{"formula": "P6₃/mmc Ru(10-10)/Fm-3m Na₂Te(111) junction, coincidence cell 2", "xc": "ML-r2SCAN+rVV10", "remark": "this method failed a lab check", "work of separation [J/m²]": 1.08}
{"formula": "Ni1 S3 Zr2", "sg": "P2₁/m, monoclinic", "xc": "ML-r²SCAN", "formation energy [eV/atom]": -1.51}
{"formula": "K2Sc2ZrSe6", "sg": "C2/m", "xc": "ML-r²SCAN", "mean lattice thermal conductivity with one isotope of each element at 300 K by the Boltzmann equation in r2SCAN [W/(m K)]": 2.13}
{"formula": "Ni1 S6 V2", "sg": "P-1, triclinic", "xc": "ML-r2SCAN+U", "remark": "without LO-TO splitting", "highest zone-center phonon [cm-1]": 471}
{"formula": "amorphous 77.1Al₂O₃–9.5Ta₂O₅–9.5HfO₂–3.8La₂O₃ (mol%)", "xc": "ML-r2SCAN+rVV10", "remark": "a learned potential made the glass", "formation energy [eV/atom]": -3.26}
{"formula": "FrNaPuF6", "sg": "P-31c", "xc": "ML-r2SCAN+U", "estimated band gap [eV]": 2.36}
{"formula": "Ir1 Os1 S1 Sb1 Se1 Te1", "sg": "P2₁, monoclinic", "case": "(10-1)-oriented surface", "xc": "ML-r2SCAN+rVV10", "surface energy [J/m2]": 1.45}
{"formula": "Ir", "sg": "Fm-3m", "case": "dilute Ta solute", "xc": "ML-r²SCAN", "heat of solution from its element [eV]": -2.35}
{"formula": "B1 O6 Sc3", "sg": "Ia-3, cubic", "xc": "ML-r²SCAN", "hole mass [m_e]": 2.86}
{"formula": "amorphous Ge₄₇Te₃₈Se₁₅", "xc": "ML-r2SCAN+rVV10", "remark": "a learned potential made the glass", "density [g/cm³]": 5.31}
{"formula": "Ta5SnZn2", "sg": "I4/mcm", "case": "(001) surface", "xc": "ML-r²SCAN", "work function [eV]": 4.19}
{"formula": "Cd1 O4 Rb2 Zn2", "sg": "C2/m, monoclinic", "xc": "ML-r²SCAN", "electron effective mass [m_e]": 0.33}